Surrogate-model predictions

At the ML-predicted r²SCAN+rVV10 level, the bcc W (110)/bcc Mo (100) interface shows a work of separation per unit area of 5.71 J m⁻².

At the ML-predicted r²SCAN+rVV10 level, the tetragonal Hf3Te2 (001)/B20 PdGa (100) interface shows a work of separation per unit area of 0.73 J m⁻².

At the ML-predicted r²SCAN+rVV10 level, the orthorhombic PdF4 (110)/hexagonal MoSe2 (0001) interface shows a work of separation per unit area of 0.61 J m⁻².

According to ML-predicted r²SCAN+rVV10, the bcc W (100)/hexagonal Zr (10-11) interface has a work of separation per unit area of 5.68 J m⁻².

At the ML-predicted r²SCAN+rVV10 level, Fm-3m Th(100) on P4/mmm MnIr(112) shows a work of separation per unit area of 3.7 J m⁻².

According to ML-predicted r²SCAN+rVV10, the fcc Pb (100)/C15 HfMo2 (100) interface has a work of separation per unit area of 2.82 J m⁻².

At the ML-predicted r²SCAN+rVV10 level, the fcc Th (111)/cubic Ca (111) interface shows a work of separation per unit area of 1.36 J m⁻².

According to ML-predicted r²SCAN+rVV10, the monoclinic ZrTe3 (10-1)/tetragonal Zr5Te4 (100) interface has a work of separation per unit area of 0.87 J m⁻².

According to ML-predicted r²SCAN+rVV10, the Ca (001)/LaInO3 (001) (orthorhombic perovskite structure) interface (remark: this method failed a lab check: a work of adhesion's change between two substrates) has an interface separation energy of 2.4 J m⁻².

According to ML-predicted r²SCAN+rVV10, the C49 ZrSi2 (010)/hexagonal Ru (10-10) interface has a work of separation per unit area of 5.34 J m⁻².

At the ML-predicted r²SCAN+rVV10 level, the rhombohedral HgIn (10-14)/MoSi2-type TaNi2 (001) interface shows a work of separation per unit area of 2.93 J m⁻².

At the ML-predicted r²SCAN+rVV10 level, the tetragonal Hf2Ge (101)/monoclinic Cu2SnS3 (010) interface (remark: this method failed a lab check: work of separation) shows a work of separation per unit area of 2.59 J m⁻².